Surrogate-model predictions for materials that may not exist (not calculations):

Calculations on Ca₂Ga₅Si₂Te₄Pd₃ in Cm, No. 8 with ML-r2SCAN meta-GGA yield an elastic constant (C33) of 92 GPa.
With ML-r2SCAN meta-GGA, we obtain for CuTi₃Se₆ in R-3, No. 148 an elastic constant (C33) of 82 GPa.
Calculations on Ca₃Rh₅In in P-3m1, No. 164 with ML-r2SCAN meta-GGA yield an elastic constant (C33) of 182 GPa.
With ML-r2SCAN meta-GGA, we obtain for NbCuAl₂ in P4/mmm, No. 123 an elastic constant (C33) of 251 GPa.
With ML-r2SCAN meta-GGA, we obtain for La₂Zn₂Au in Cmmm, No. 65 an elastic constant (C33) of 79 GPa.
With ML-r2SCAN meta-GGA, we obtain for IrRuGe in P-6m2, No. 187 an elastic constant (C33) of 408 GPa.
With ML-r2SCAN meta-GGA, we obtain for Ba2Be2Zn5Fe16Pd in R3m an elastic constant (C33) of 168 GPa.
Calculations on Y₂₂Au₁₅N₅ in Imm2, No. 44 with ML-r2SCAN meta-GGA yield an elastic constant (C33) of 137 GPa.
With ML-r2SCAN+rVV10, we obtain for BaCaNiAl in R3m, No. 160 an elastic constant (C33) of 29 GPa.
Calculations on Sc₈Cu₂Ge in C2/m, No. 12 with ML-r2SCAN meta-GGA yield an elastic constant (C33) of 116 GPa.
With ML-r2SCAN meta-GGA, we obtain for MnCu₁₄Ge in Amm2, No. 38 an elastic constant (C33) of 228 GPa.
Calculations on PbSn₂Te₄ in Cmcm, No. 63 with ML-r2SCAN+rVV10 yield an elastic constant (C33) of 61 GPa.
With ML-r2SCAN meta-GGA, we obtain for Sn₆ZnP₄ in P-6m2, No. 187 an elastic constant (C33) of 79 GPa.
With ML-r2SCAN meta-GGA, we obtain for K₃BaCeW₃Cl₃O₁₂ in P1, No. 1 an elastic constant (C33) of 61 GPa.
With ML-r2SCAN+rVV10 and r2SCAN, we obtain for Ca(IO3)2 in P21 an elastic constant (C33) of 44 GPa.
Calculations on Hf₂FeNi₃Al₂ in P3m1, No. 156 with ML-r2SCAN meta-GGA yield an elastic constant (C33) of 263 GPa.